Output of a DFT surrogate for real and hypothetical materials

Q: What does ML-r2SCAN give for AuMn2Sc3 [P4/mmm, no. 123]?
A: The ħω of the lowest plasmon is 12.9 eV.

Q: What does ML-r2SCAN give for Co2Sc2Si2Ge [C2/m, no. 12]?
A: The ħω of the lowest plasmon is 18.0 eV.

Task: estimate the ML-r²SCAN+rVV10 result for HgGeTe [Pnma, no. 62].
Answer: ħω of the lowest plasmon 13.6 eV

Task: estimate the ML-r2SCAN result for ZrTi2CdGaRh [P3].
Answer: ħω of the lowest plasmon 14.2 eV

Q: What does ML-r2SCAN give for Mg15Se4Al [P4/mmm, no. 123]?
A: The ħω of the lowest plasmon is 12.9 eV.

Q: What does ML-r2SCAN give for V12Ga3C8 [P63/mcm]?
A: The ħω of the lowest plasmon is 14.1 eV.

Task: estimate the ML-r2SCAN result for RhCa7 [R-3m, no. 166].
Answer: ħω of the lowest plasmon 6.1 eV

Q: What does ML-r2SCAN give for InCo5Ti4 [P4/mmm, no. 123]?
A: The ħω of the lowest plasmon is 15.1 eV.

Q: What does ML-r2SCAN give for Au2Ir4GaZnAl4Sc4 [Amm2, no. 38]?
A: The ħω of the lowest plasmon is 15.7 eV.

Task: estimate the ML-r²SCAN+rVV10 result for La6As5 [C2/m, no. 12].
Answer: ħω of the lowest plasmon 10.8 eV

Task: estimate the ML-r2SCAN result for SnCo2La3 [P-3m1, no. 164].
Answer: ħω of the lowest plasmon 11.9 eV

Task: estimate the ML-r2SCAN result for ThSi2Ni2Ge4 [P4/mmm, no. 123].
Answer: ħω of the lowest plasmon 17.2 eV

Task: estimate the ML-r2SCAN result for Al5CuAg2 [I-4m2].
Answer: ħω of the lowest plasmon 14.2 eV

Task: estimate the ML-r²SCAN+rVV10 result for Bi2Ga6La12SbSe3 [P4mm, no. 99].
Answer: ħω of the lowest plasmon 12.2 eV

Q: What does ML-r2SCAN give for Er7Rh2Te2 [Imm2]?
A: The ħω of the lowest plasmon is 14.5 eV.

Task: estimate the ML-r2SCAN result for La2Pt2In3 [P21/m].
Answer: ħω of the lowest plasmon 12.2 eV

Q: What does ML-r2SCAN give for WNb14Zr [Cmmm, no. 65]?
A: The ħω of the lowest plasmon is 10.6 eV.

Task: estimate the ML-r2SCAN result for Y2PO [R-3m, no. 166].
Answer: ħω of the lowest plasmon 2.3 eV

Task: estimate the ML-r2SCAN result for IrZr2Ni4Ge4 [Immm].
Answer: ħω of the lowest plasmon 19.0 eV

Task: estimate the ML-r2SCAN result for Mn4Nb5Ni7Rh2 [Pmmn].
Answer: ħω of the lowest plasmon 13.8 eV

Task: estimate the ML-r2SCAN result for BaHfPt [P4/nmm].
Answer: ħω of the lowest plasmon 10.4 eV

Q: What does ML-r2SCAN give for Ga2RuBa2 [C2/c, no. 15]?
A: The ħω of the lowest plasmon is 10.3 eV.

Task: estimate the ML-r2SCAN result for Ca3Mg4Sn2 [P-62m].
Answer: ħω of the lowest plasmon 11.5 eV

Task: estimate the ML-r2SCAN result for Sc2Zn6Si2Ir3Pt [I-4m2].
Answer: ħω of the lowest plasmon 16.9 eV

Task: estimate the ML-r2SCAN result for Ga2CuSi2 [P-3m1, no. 164].
Answer: ħω of the lowest plasmon 15.7 eV

Q: What does ML-r2SCAN give for Mn5V2Ga10Fe6Sn3 [I4/mmm]?
A: The ħω of the lowest plasmon is 16.4 eV.

Task: estimate the ML-r2SCAN result for Au8Ag2Al [C2/m].
Answer: ħω of the lowest plasmon 15.8 eV

Q: What does ML-r2SCAN give for Ir5YSc6 [Immm, no. 71]?
A: The ħω of the lowest plasmon is 12.4 eV.

Q: What does ML-r2SCAN give for Cd3RuY3 [Imm2, no. 44]?
A: The ħω of the lowest plasmon is 11.8 eV.

Task: estimate the ML-r2SCAN result for Sn7ZnLa2 [P-4m2, no. 115].
Answer: ħω of the lowest plasmon 12.6 eV

Q: What does ML-r2SCAN give for TaY3C2N2 [R-3m, no. 166]?
A: The ħω of the lowest plasmon is 15.0 eV.

Task: estimate the ML-r2SCAN result for SnCdEu [P63mc, no. 186].
Answer: ħω of the lowest plasmon 11.6 eV